Formula; Symmetry; Case; Theory; Lattice thermal diffusivity [mm²/s]
hexagonal K3Rh2I9; P63/mmc; at 300 kelvin; ML-r2SCAN+rVV10; 0.280